Machine-learning estimates, not calculations

[ML-estimated HSE06] 2H-WS2 (space group P63/mmc), O at a site normally held by S and substitutional B on the W site side by side (remark: shallow levels aren't counted): transition level above valence band (-2/-3) = 1.2 eV
[ML-estimated HSE06] wurtzite GaN, Ta on Ga's site next to Ti on Ga's site (remark: shallow levels aren't counted): thermodynamic +2/+1 level above the valence band = 2.3 eV
[ML-predicted HSE06] alpha-quartz SiO2 (space group P3221), C replacing an O atom paired with an extra, interstitial O atom (remark: shallow levels aren't counted): ε(+1/0) − E_V = 2.73 eV
[ML-estimated HSE06] tetragonal rutile SnO2, Ca_Sn substitutional defect and the Zn_Sn substitutional defect on neighbouring sites (remark: shallow levels aren't counted): ε(0/-1) referenced to the valence band edge = 1.05 eV